Machine-learning estimates, not calculations

Crystal, Functional, Remark, W_sep [J m-2]
Cr(110) coating on Pd-terminated PdCoO2(0001), surrogate r2SCAN+rVV10, "this method has passed no lab check, and failed one on pairs that react", 5.64
tetragonal Cu2HgGeS4(001) with a tetragonal Ba2SnO4(001) overlayer, surrogate r2SCAN+rVV10, -, 0.57